Estimated by a model fitted to DFT

Within ML-estimated HSE06, a complex of lanthanum substituting for gallium and lithium in place of one gallium atom in InGaZnO4 (P2/m) (an ordered alloy) is found to have a binding energy at E_F = the conduction band's bottom of 0.25 eV.
Within surrogate HSE06, a nearest-neighbor pair of interstitial N and Mg in place of one Ga atom in zinc-blende GaAs (F-43m) is found to have a complex binding energy for total charge -2 of -0.06 eV.